These calculated values have been blurred a little, so none is exact.

The approximate HSE06 partitioning energy (bulk Si0.75Ge0.25 minus bulk Si) for the Si0.75Ge0.25/Si(110) heterojunction with Sn on an interfacial Ge or Si site (1.19×10¹⁴ per cm²) (remark: the alloy is an ordered stand-in) is 0.00 eV.
Note that the approximate r2SCAN (4+/2+) charge transition level above the VBM for a C–W defect pair (C(O)–W(Hf)) in monoclinic hafnium dioxide (P21/c) (remark: the host may rearrange around C_O–W_Hf(+4); C_O–W_Hf can rearrange into a lower defect) is 1.76 eV.
This section concerns Ti2AlN(0001) on top of Al5C3N(0001) (remark: this method failed a lab check: a barrier's change between two metals on one substrate), whose n-type Schottky barrier height in approximate r2SCAN+rVV10 with HSE06 band edges is 0.33 eV.
Approximate PBE0 | an Y–H defect pair (Y(Al)–H(i)) in α-aluminium oxide | Eb for Y(Al)⁰ + H(i)⁺ -> (Y(Al)–H(i))⁺ (energy released on pairing) | 0.67 eV
System: a Be–Be defect pair (Be(C)–Be(C)) in carbon (Fd-3m); functional: approximate HSE06; Eb for Be(C)⁰ + Be(C)⁺ -> (Be(C)–Be(C))⁺ (energy released on pairing): 3.04 eV.
Modelling an Al–vacancy defect pair (Al(Hf)–V(O)) in polar orthorhombic hafnium dioxide (Pca21) with approximate r2SCAN, one finds that the (2+/+) charge transition level above the VBM is 0.0 eV.
Checked the approximate HSE06+SOC conduction band offset (Ge relative to Si0.53125Ge0.46875) for the Ge0.46875Si0.53125/Ge heterojunction, pseudomorphic on Ge(001) and got about 0.31 eV.
The approximate HSE06 prediction for the E_mig for 3D diffusion of Zr migration by the interstitial mechanism in GaP (F-43m, zinc-blende, charge +1, unpaired electrons: 3) (remark: If the spin changes on the way, to 1 unpaired electrons, the barrier in r2SCAN could be as low as 1.49 eV; If the spin changes on the way, to 1 unpaired electrons, the barrier in HSE06 could be as low as 1.59 eV) is about 2.4 eV.
The predicted n-type Schottky barrier height for Zn in contact with SiGe(001), using approximate r2SCAN with HSE06 band edges, is 0.9 eV.
Here the n-type Schottky barrier height for Cu(111) deposited on ZnWO4(010) is given by approximate r2SCAN+rVV10 with HSE06 band edges as 0.8 eV.
The approximate r2SCAN value of the interfacial segregation energy relative to bulk Si0.75Ge0.25 for the Si0.75Ge0.25/Si(110) heterojunction with Zn on an interfacial Ge or Si site (1.19×10¹⁴ per cm²) (remark: the alloy is an ordered stand-in) is 0.01 eV.
We report the approximate r2SCAN interfacial segregation energy relative to bulk Si0.5Ge0.5 for Tl in place of Ge or Si at the interface of Si0.5Ge0.5 on Si(111) (0.65×10¹⁴ per cm²) (remark: the alloy is an ordered stand-in) as 0.01 eV.
The predicted electron barrier height shift for Sn substituting for Ge in plane 2 at the interface of amorphous Ti0.33(Si,Ge)0.67 on Si0.5Ge0.5 (site 4, with 1 Ti, 3 Ge and 1 Si neighbors, sample 4), using approximate r2SCAN (Ansatz, on VASP's structure, k points: 4), is 0.1 eV.
